ML-r²SCAN+U predicts that Sr<sub>7</sub>BaMoFe<sub>7</sub>O<sub>24</sub> (space group R3m, no. 160) has a modulus of elasticity in shear of 90 GPa.
ML-r²SCAN+rVV10 predicts that CaCd3O4 (space group I4/mmm) has a hole effective mass m<sub>h</sub>* of 0.9 m0.
ML-DFT (PBEsol) predicts that Zr7Ti12B8N12 (space group C2/m) has an estimated energy gap of 0.0 eV.
ML-r²SCAN+rVV10 gives the (41-50) Ga<sub>3</sub>Se<sub>3</sub>Cl<sub>3</sub> surface (space group P6<sub>3</sub>/m, no. 176) an E<sub>surf</sub> of 0.3 J/m2.
ML-r²SCAN, from the Fermi surface gives SrLaSc<sub>5</sub>Nb<sub>4</sub> (space group R3, no. 146) an average Drude plasma frequency of 1.9 eV.
ML-r²SCAN+rVV10 gives amorphous Si67Zr12Al11Sr10 oxide (remark: a learned potential made the glass) an energy of formation from the elements of -3.1 eV atom⁻¹.
ML-DFT (r2SCAN) predicts that ZrRu/AlN(000-1) has an interface energy per unit area of 2.5 J/m2.
ML-r²SCAN+rVV10 gives melt-quenched amorphous 33.6In<sub>2</sub>O<sub>3</sub>·54SnO<sub>2</sub>·12.4Ga<sub>2</sub>O<sub>3</sub> (remark: a learned potential made the glass) a Young's modulus of 118 GPa.
ML-HSE06 + SOC gives the interface of Mg<sub>0.375</sub>Cd<sub>0.0625</sub>Zn<sub>0.5625</sub>O with Al<sub>0.75</sub>Ga<sub>0.25</sub>N (substrate: In<sub>0.1875</sub>Ga<sub>0.8125</sub>N(10−10)) (remark: this method failed a lab check) a CBM of Al<sub>0.75</sub>Ga<sub>0.25</sub>N relative to Mg<sub>0.375</sub>Cd<sub>0.0625</sub>Zn<sub>0.5625</sub>O of 0.7 eV.
ML-r²SCAN+rVV10 gives a dilute Co solute in Bi (space group R-3m, no. 166) a solution energy relative to the elemental solute of 2.3 eV.
ML-r²SCAN+rVV10 predicts that Im-3m Ta(100) on C2/m Ga2O3(100) (remark: this method failed a lab check) has an interfacial work of separation of 2.2 J/m2.
ML-r²SCAN+rVV10 predicts that the In(101)/MoO<sub>2</sub>(−101) interface (remark: this method failed a lab check) has an interfacial work of separation of 0.7 J/m2.
ML-hybrid DFT (HSE06) predicts that the hydrogen interstitial (H<sub>i</sub>) in ScSe<sub>2</sub> (space group C2/m, no. 12) (remark: further charges may be stable) has an E(+/0) - E<sub>VBM</sub> of 0.9 eV.
ML-DFT (r2SCAN) gives Nb<sub>11</sub>Pd<sub>9</sub>Te<sub>4</sub> (space group C2/m, no. 12) an estimated energy gap of 0.0 eV.
ML-DFT (r2SCAN) gives the (0001) Na<sub>3</sub>NdO<sub>3</sub> surface (space group R-3, no. 148) an E<sub>surf</sub> of 0.4 J/m2.
ML-DFT (r2SCAN) gives Li<sub>8</sub>Hf<sub>7</sub>Mo<sub>3</sub>N<sub>18</sub> (space group R3, no. 146) a hole effective mass m<sub>h</sub>* of 1.2 m0.